Estimates, from a fitted model

For each compound: ML-estimated elastic constant C44 [GPa]; ML-estimated thermal conductivity κ [W m⁻¹ K⁻¹]
ReB6 230, 49.8
B3Ge 110, 35.1
CaCu 16, 89
Mn0.98Cu0.0096Ag0.0004Ca0.01CO3 43, 4.31
MgBe2AlAs3 42, 5.7
CaF3K (space group Pm-3m) 20, 4.36
WAu4 (space group No. 87) 53, 21.4
KSrF3 17, 3.16